C7H15B10N (P-1), C and H on each other's sites, charge: 0 by ML-DFT (r2SCAN) => antisite pair formation energy (nearby sites) 0.7 eV
tetragonal ordered Mg0.25Cd0.25Zn0.5O (I-42m), (Cd_Mg + Mg_Cd) defect complex, charge: 0 by ML-DFT (r2SCAN) => antisite pair formation energy (nearby sites) 0.0 eV
rhombohedral InS (indium monosulfide) (R3m), (S_In + In_S) defect complex, charge: 0 by ML-DFT (r2SCAN) => antisite pair formation energy (nearby sites) 4.9 eV
HfWSi (P-62m), Hf and W on each other's sites, charge: 0 by ML-DFT (r2SCAN) => antisite pair formation energy (nearby sites) 1.0 eV
trigonal Co2CsSn15Ta4Te2 (P-3m1), (Co_Ta + Ta_Co) defect complex, charge: 0 by ML-r2SCAN+rVV10 => antisite pair formation energy (nearby sites) 1.8 eV
tetragonal Sn4Zr (I41/acd), (Zr_Sn + Sn_Zr) defect complex, charge: 0 by ML-DFT (r2SCAN) => antisite pair formation energy (nearby sites) 1.7 eV
triclinic ordered In0.5Ga1.5O3 (P-1), (Ga_In + In_Ga) defect complex, charge: 0 by ML-DFT (r2SCAN) => antisite pair formation energy (nearby sites) 0.1 eV
cubic ordered KSb0.25As0.75 (P-43m), (As_Sb + Sb_As) defect complex, charge: 0 by ML-r2SCAN+rVV10 => antisite pair formation energy (nearby sites) 0.1 eV
cubic InAs (indium arsenide) (F-43m), (In_As + As_In) defect complex, charge: 0 by ML-r2SCAN+rVV10 => antisite pair formation energy (nearby sites) 2.9 eV
Rb2TiV2O8 (P4bm), V and Ti on each other's sites, charge: 0 by ML-r2SCAN+U => antisite pair formation energy (nearby sites) 1.5 eV
GaAl3P4 (P-43m), Al and Ga on each other's sites, charge: 0 by ML-DFT (r2SCAN) => antisite pair formation energy (nearby sites) -0.1 eV
tetragonal MnSbZr (P4/nmm), (Sb_Mn + Mn_Sb) defect complex, charge: 0 by ML-DFT (r2SCAN) => antisite pair formation energy (nearby sites) 2.7 eV